Every entry in this file is a machine-learned estimate of what the listed functional would return, not a calculated or measured result. Some random noise has been added.

Our estimated r2SCAN+rVV10 estimate of the work of adhesion (energy per area to part the interface into relaxed surfaces, leaving the impurity where the energy is lower) for an interface holding an amount of Si equivalent to 1/2 ML between Co(0001) and Si2N2O(110) (sinoite structure) (remark: this method failed its lab check) is about 1.7 J/m2.
For the segregation energy (dopant energy at the best interface site minus that inside the semiconductor) for Pb (fcc) on SiGe(001) with a single Cu interstitial at the interface (remark: an idealized interface), the estimated r2SCAN value is -1.65 eV.
As for the nearest-neighbour pair of a single Mo adatom and the V_Mo defect in monolayer MoTe2, the binding energy (separated minus paired, all defects neutral) with estimated HSE06 comes out at 4.0 eV.
With exchange and correlation described by estimated r2SCAN, the segregation energy (dopant energy at the best interface site minus that inside the semiconductor) for Na at an interstitial site at the Si(001) face beneath a layer of ZrAg (remark: an idealized interface) is -2.1 eV.
Property: segregation energy (final minus initial energy as the dopant leaves the semiconductor interior for the best interface site); system: F at an interstitial site at the interface of Si(001) with an overlayer of amorphous Sc0.8Y0.2O1.5 (remark: an idealized interface; a learned potential made the glass); estimated r2SCAN value: about -3.4 eV.
The estimated r2SCAN prediction for the interfacial segregation energy (energy at the preferred interface site, taking the semiconductor interior as zero) of an interstitial B atom at the boundary between Si(001) and a film of TiIr3 (remark: an idealized interface) is about -3.4 eV.
In this work, the neutral-state binding energy for Ba substituting for Si as a nearest neighbour of interstitial Co in SiGe, ordered as zinc blende (the real alloy is random) at the estimated HSE06 level is 2.4 eV.
The interface segregation energy (referenced to the dopant inside the semiconductor, negative if the best interface site attracts it) obtained with estimated r2SCAN for O at an interstitial site at the interface of amorphous ZrO1.71N0.19 on SiGe3(001) (remark: an idealized interface; a learned potential made the glass) is about -0.9 eV.
